## rubidium tin iodide RbSnI3 [Pnma]
ML-r²SCAN+rVV10 results
hole effective mass: 0.8 m_0

## Mg2In7 intermetallic [P-3m1], (21-30) surface
ML-DFT (r2SCAN) results
electron work function: 3.9 eV